Machine-learning estimates, not calculations

[ML-DFT-HSE06] ferroelectric orthorhombic HfO2, N–In defect pair (NO–InHf): complex binding energy (isolated defects minus complex) for neutral pair from neutral constituents = 1.61 eV
[surrogate DFT-HSE06] monoclinic ZrO2, P–Mo defect pair (PZr–MoZr): complex binding energy (isolated defects minus complex) for E_F at the CBM = -0.07 eV
[ML-DFT-HSE06] alpha-quartz GeO2, C–vacancy defect pair (C(i)–V(Ge)): complex binding energy (isolated defects minus complex) for neutral pair from neutral constituents = 6.57 eV
[estimated DFT-HSE06] low quartz (SiO2), N–Zn defect pair (N(i)–Zn(Si)): complex binding energy (isolated defects minus complex) for Zn(Si)′ + N(i)^{•} ⇌ (Zn(Si)-N(i))^{×} = 3.16 eV